These calculated values have been blurred a little, so none is exact

Task: estimate the approximate HSE06 result for C_O-Cl_O in alpha-Al2O3 (remark: C_O–Cl_O(+7) has rearranged away from the named sites; C_O–Cl_O(+7) may not be converged; C_O–Cl_O(+5) may not be converged; the host may rearrange around C_O–Cl_O(+5); the host may rearrange around C_O–Cl_O(+7)).
Answer: (+7/+5) thermodynamic transition level above the valence band edge 0.29 eV

Q: What does approximate HSE06 give for interstitial Co diffusion in CaF2 in Fm-3m, no. 225 (fluorite-type, 2+ charge state, unpaired electrons: 3) (remark: By the program's test, r2SCAN's top is a crossing of two electronic states, and not a smooth saddle)?
A: The E_m (3D) is 2.18 eV.

Task: estimate the approximate HSE06 result for P on Si's site next to a vacancy of O in ZrSiO4 in I41/amd.
Answer: E_b (positive means attraction) for (P_Si–Va_O)^+3 from P_Si^+1 + Va_O^+2 -0.69 eV

Q: What does approximate HSE06 give for Sc on Si's site next to Ti on Si's site in 4H-SiC in P63mc?
A: The E_b (positive means attraction) for (Sc_Si–Ti_Si)^-1 from Sc_Si^-1 + Ti_Si^0 is -0.11 eV.

Task: estimate the approximate r2SCAN result for interstitial He diffusion in La2O3 in P-3m1, no. 164 (hexagonal, neutral charge state) (remark: The lowest form's or the saddle's largest moves, in the smaller cell and then in HSE06, add up to over 0.8 Å, so HSE06's value is less sure).
Answer: barrier to migration along the (0 0 1) plane 1.17 eV

Q: What does approximate HSE06 give for C_O-Va_O in quartz (SiO2) in P3221, no. 154 (remark: C_O–v_O(-1) has rearranged away from the named sites; C_O–v_O(-2) has rearranged away from the named sites)?
A: The (-1/-2) thermodynamic transition level above the valence band edge is 6.05 eV.

Q: What does approximate HSE06 give for Ca_Zr-La_Zr in m-ZrO2 (remark: the host may rearrange around Ca_Zr–La_Zr(+2); the host may rearrange around Ca_Zr(0); the host may rearrange around La_Zr(+2))?
A: The E_b (positive means attraction) for (Ca_Zr–La_Zr)^+2 from Ca_Zr^0 + La_Zr^+2 is 0.87 eV.

Task: estimate the approximate HSE06 result for S_O-Si_Ga in β-Ga2O3 in C2/m, no. 12 (remark: S_O–Si_Ga(+7) may not be converged; the host may rearrange around S_O–Si_Ga(+7); S_O(+4) may not be converged; the host may rearrange around S_O(+4)).
Answer: E_b (positive means attraction) for (S_O–Si_Ga)^+7 from S_O^+4 + Si_Ga^+1 + 2 h⁺ -0.98 eV

Task: estimate the approximate HSE06 result for Si_Ga-Si_Ga in GaP.
Answer: (+1/0) thermodynamic transition level above the valence band edge 1.97 eV

Q: What does approximate HSE06 give for Ti on In's site next to Zn on In's site in bixbyite In2O3 in Ia-3?
A: The (+1/0) thermodynamic transition level above the valence band edge is 0.93 eV.

Task: estimate the approximate HSE06 result for a vacancy of O next to interstitial H in monoclinic HfO2 in P21/c.
Answer: E_b (positive means attraction) for (Va_O–H_i)^-1 from Va_O^0 + H_i^-1 0.78 eV

Task: estimate the approximate HSE06 result for As_Ge-N_O in rutile GeO2 in P42/mnm, no. 136 (remark: As_Ge–N_O(+6) may not be converged; the host may rearrange around As_Ge–N_O(+6); N_O(+5) can rearrange into a lower defect; N_O(+5) may not be converged; the host may rearrange around N_O(+5)).
Answer: E_b (positive means attraction) for (As_Ge–N_O)^+6 from As_Ge^+1 + N_O^+5 -0.69 eV

Q: What does approximate HSE06 give for C on O's site next to W on Hf's site in HfZrO4 in Pc (an ordered alloy) (remark: the host may rearrange around C_O–W_Hf(+8); C_O–W_Hf(+8) may not be converged; the host may rearrange around C_O(+6); C_O(+6) may not be converged)?
A: The E_b (positive means attraction) for Fermi level at the host's own trapped hole's level is -1.25 eV.

Q: What does approximate HSE06 give for Li_Al-Ti_Al in AlN?
A: The (0/-1) thermodynamic transition level above the valence band edge is 1.75 eV.

Q: What does approximate r2SCAN give for interstitial Br diffusion in SiGe in F-43m, no. 216 (ordered zinc-blende, 1+ charge state) (remark: At the highest saddle the closed shell isn't the lowest electronic state)?
A: The E_m (3D) is 1.56 eV.

Q: What does approximate HSE06 give for O_P-Va_In in InP (remark: O_P–v_In can rearrange into a lower defect)?
A: The (0/-1) thermodynamic transition level above the valence band edge is 0.09 eV.

Q: What does approximate HSE06 give for C_N-Ge_Si in β-Si3N4 in P63/m, no. 176 (remark: some electrons of C_N–Ge_Si(-3) may be the host's own)?
A: The E_b (positive means attraction) for (C_N–Ge_Si)^-3 from C_N^-1 + Ge_Si^-2 is -0.84 eV.

Q: What does approximate HSE06 give for In_Ga-O_N in GaN?
A: The E_b (positive means attraction) for (In_Ga–O_N)^+1 from In_Ga^0 + O_N^+1 is 0.06 eV.

Task: estimate the approximate HSE06 result for Al on B's site next to O on N's site in h-BN in P63/mmc.
Answer: (+1/0) thermodynamic transition level above the valence band edge 4.03 eV

Q: What does approximate r2SCAN give for interstitial F diffusion in TiN?
A: The E_m (3D) is 1.05 eV.

Task: estimate the approximate HSE06 result for interstitial Ta diffusion in Ge (1+ charge state, unpaired electrons: 2).
Answer: E_m (3D) 0.77 eV

Q: What does approximate HSE06 give for N_O-N_O in HfSiO4 in I41/amd, no. 141?
A: The E_b (positive means attraction) for (N_O–N_O)^+1 from N_O^0 + N_O^+1 is 2.96 eV.

Task: estimate the approximate HSE06 result for N_Se-Va_Se in 2H-WSe2.
Answer: (+1/0) thermodynamic transition level below the conduction band edge 0.77 eV

Task: estimate the approximate r2SCAN result for diffusion of the S_O-Va_O complex in SrTiO3 in I4/mcm, no. 140 (tetragonal, 2+ charge state).
Answer: E_m (3D) 1.2 eV

Q: What does approximate r2SCAN give for interstitial H diffusion in ZrN in Fm-3m, no. 225 (rock-salt)?
A: The E_m (3D) is 1.09 eV.

Q: What does approximate HSE06 give for Ga_Si-Co_i in Si?
A: The E_b (positive means attraction) for neutral defects is 1.96 eV.

Q: What does approximate HSE06 give for Mg_Ga-S_As in GaAs?
A: The E_b (positive means attraction) for p-type limit, E_F = E_v is 1.25 eV.

Task: estimate the approximate HSE06 result for diffusion of the N_O-Va_O complex in BeO in P63mc, no. 186 (wurtzite, 1+ charge state).
Answer: barrier to migration along the (0 0 1) plane 2.39 eV

Q: What does approximate HSE06 give for Va_Mo-Va_Mo in 2H-MoS2 in P63/mmc, no. 194 (remark: v_Mo–v_Mo(-1) can rearrange into a lower defect; v_Mo–v_Mo can rearrange into a lower defect; the host may rearrange around v_Mo–v_Mo(-1))?
A: The (-1/-2) thermodynamic transition level above the valence band edge is 0.61 eV.

Task: estimate the approximate HSE06 result for Zn on Ga's site next to Zn on Ga's site in InGaZnO4 in P2/m (an ordered alloy).
Answer: E_b (positive means attraction) for p-type limit, E_F = E_v -0.23 eV